Estimates, from a fitted model

# ML-estimated Hill shear modulus [GPa]; ML-estimated Young's modulus [GPa]
Y<sub>0.9</sub>Bi<sub>12</sub>Fe<sub>3.88</sub>Ru<sub>0.12</sub> is 24.8 65
KFeAs is 20.4 52
NbGaV [Im-3m, #229] is 86 220
Mn<sub>2</sub>InB<sub>2</sub> is 81 200
nickel fluorosilicate is 43.3 100
Cu0.8Co0.2MnSb is 37.3 100
Nb<sub>0.96</sub>Ta<sub>0.04</sub>B<sub>0.994</sub> is 203 480
Dy<sub>2</sub>Se<sub>3</sub> is 32.8 80
SbF5 [P63/mmc] is 13.4 32
YTl5Co2P12O24 is 20.9 51
CeFeO<sub>3</sub> is 74 190
WSnCr2O8 is 105 260
Fe<sub>0.9</sub>Ni<sub>0.1</sub> is 68 180
Si<sub>2</sub>P<sub>2</sub>O is 32.5 79
ZrNiMo is 61 170
Si0.97Ge0.03 is 62 150
ordered BeSiSb<sub>0.5</sub>P<sub>1.5</sub> is 62 150
Ni<sub>4</sub>Sb<sub>8.9</sub>Sr<sub>3.1</sub> is 27.2 71
TiS<sub>3</sub>O<sub>8</sub> is 16.5 40
BaCdSi is 26.7 65
Gd<sub>2</sub>CdGe<sub>2</sub> [P4/mbm, #127] is 47.2 110
Cr3MoN3 is 166 400
Zn2Sn is 25.6 66
Na<sub>2</sub>CaGe is 16.4 39